ML-r2SCAN+rVV10 gives Mg3Te2Se (space group Cmc2_1, No. 36) an electron effective mass m* of 0.22 m0.
ML-r2SCAN meta-GGA gives a-SiO2/a-HfO2 (oxide layer: 75% Zr + 25% Ce) (remark: a learned potential made the glass; this method failed a lab check; the HfO2 is largely crystalline) a V_t shift of -0.29 V.
ML-r2SCAN meta-GGA gives Hg3ZnIn2O4(BO3)2 (space group Pbam, No. 55) a bulk modulus K of 126 GPa.
ML-r2SCAN+U predicts that Zn2MnO4 (space group Cmmm, No. 65) (for T = 300 K) has a monoisotopic lattice thermal conductivity of 9 W m-1 K-1.